Surrogate-model predictions

## Bi4Se3(0001)/CuPN2(100)
ML-r2SCAN+rVV10 results
remark: this method failed a lab check: work of separation
W_sep: 1.11 J/m²